Estimates from a network trained on simulations

Sc9SbAs4SN3 [Cm]; ML-r2SCAN; width of the hyperbolic region 0.000 eV
Al₃CuSr₂ [P4/mmm]; ML-r2SCAN; width of the hyperbolic region 0.001 eV
CaSc2Pt9 [R-3m]; ML-r2SCAN; width of the hyperbolic region 0.000 eV
Cu₆In₅Nb [Cmmm]; ML-r2SCAN; width of the hyperbolic region 0.000 eV
Ga₃Rh₂Sn₃Te [P6̄2m]; ML-r2SCAN; width of the hyperbolic region 0.000 eV
Ga₄LiNb [P6/mmm]; ML-r2SCAN; width of the hyperbolic region 0.000 eV
Au₃Hf₄In₁₀Sr₃ [Pmm2]; ML-r2SCAN; width of the hyperbolic region 0.000 eV
AlC₂TeTi₄ [P6̄m2]; ML-r2SCAN; width of the hyperbolic region 0.000 eV
Au₃Ba₂Ge [Pmm2]; ML-r2SCAN; width of the hyperbolic region 0.000 eV
NbAgPd [Cmcm]; ML-r2SCAN; width of the hyperbolic region 0.000 eV
Au₆In₆Rb₂Y₃ [C2/m]; ML-r2SCAN; width of the hyperbolic region 0.000 eV
Zr4Rh3Pb2O12 [P-1]; ML-r2SCAN; width of the hyperbolic region 0.414 eV
Al₄BaPd [Pmma]; ML-r2SCAN; width of the hyperbolic region 0.000 eV
Mo₄Rh₄Y₅Zn₆Zr₆ [P6̄m2]; ML-r2SCAN; width of the hyperbolic region 0.000 eV
CaRu₄V [P2₁/m]; ML-r2SCAN; width of the hyperbolic region 0.000 eV
SrNi5P3 [Cmcm]; ML-r2SCAN; width of the hyperbolic region 0.000 eV